Machine-learning estimates, not calculations

Q: What does ML-predicted r2SCAN+rVV10 give for P-6m2 WC(10-10) on P6/mmm NbAu2(11-20)?
A: The interface separation energy is 3.97 J/m².

Q: What does ML-predicted r2SCAN+rVV10 give for the copper (001)/MnP-structured nickel germanide (210) interface (remark: this method has passed no lab check, and failed one on pairs that react)?
A: The work of interfacial separation per unit area is 2.61 J/m².

Q: What does ML-predicted r2SCAN+rVV10 give for the chromium (110)/rhombohedral MoB2-structured molybdenum diboride (01−12) interface (remark: this method has passed no lab check, and failed one on pairs that react)?
A: The work of interfacial separation per unit area is 4.1 J/m².

Task: estimate the ML-predicted r2SCAN+rVV10 result for yttrium monosilicide (010) on a thorium mononitride (100) substrate.
Answer: interface separation energy 1.94 J/m²

Q: What does ML-predicted r2SCAN+rVV10 give for Co₂FeSi (110) on a Hf₅Si₃ (10-10) substrate?
A: The interface separation energy is 4.33 J/m².

Q: What does ML-predicted r2SCAN+rVV10 give for TaIr₃ (111) on a TmIn₃ (111) substrate?
A: The interface separation energy is 3.42 J/m².

Task: estimate the ML-predicted r2SCAN+rVV10 result for PtCoO₂ (0001) on a PaAs (100) substrate.
Answer: interface separation energy 5.26 J/m²

Q: What does ML-predicted r2SCAN+rVV10 give for Pm-3m YbIn(100) on F-43m BeS(110) (remark: this method failed a lab check: work of separation)?
A: The interface separation energy is 0.96 J/m².